Formula  Space group  Method  Result
InGaZrF<sub>6</sub> (indium gallium zirconium fluoride)  C2  ML-r2SCAN shifted to the HSE06 gap  linear absorption coefficient (direct transitions, 589 nm) 0 per μm
RhMoB<sub>2</sub> (rhodium molybdenum boride)  Pmc2<sub>1</sub>  ML-DFT (r2SCAN)  abs. cross section per particle volume (small sphere in water, 700–1350 nm) 4.1 μm²/μm³